# Output of a DFT surrogate for real and hypothetical materials

Calculations on Ga15Al8Ti6 [C2/c, monoclinic] with ML-DFT-r2SCAN yield a formation energy per atom of -0.33 eV/atom.